Estimated by a model fitted to DFT

Calculations on Pt in interstitial configuration, q = 0 in BeO [P63mc] (wurtzite) with ML-estimated r2SCAN yield a migration energy of 1.07 eV. With ML-r2SCAN, we obtain for bromine migration by the interstitial mechanism in Sc2O3 [Ia-3] (bixbyite, charge +1) a diffusion barrier of 1.59 eV. With estimated HSE06, we obtain for H migration by the vacancy mechanism in Ge [Fd-3m] (diamond-cubic, on Ge's site, paired with a vacancy of Ge, charge -1) a kinetic barrier to long-range diffusion of 1.74 eV. With estimated r2SCAN, we obtain for Ba migration by the vacancy mechanism in GaAs [F-43m] (zinc-blende, on Ga's site, paired with a vacancy of Ga, charge -4) a migration barrier of 2.37 eV. Calculations on B hopping via vacancies in GaSb [F-43m] (zinc-blende, on Ga's site, paired with a vacancy of Ga, charge -1) with ML-predicted r2SCAN yield a migration energy of 2.06 eV. With ML-predicted HSE06, we obtain for the -1 state of I interstitial in zinc-blende CdTe a migration barrier of 0.85 eV. Calculations on vacancy-assisted Cl on O sites (with V_O) in charge state -1 in Al2O3 [C2/m] (θ-phase) with estimated r2SCAN yield a migration barrier of 4.72 eV. With estimated r2SCAN, we obtain for migration of interstitial tantalum in Si2N2O [Cmc21] (orthorhombic, charge +1) a hopping barrier for long-range diffusion of 0.93 eV. Calculations on the Be_Hf–V_Hf complex, q = -6 in monoclinic HfO2 with ML-HSE06 yield a migration barrier of 1.71 eV.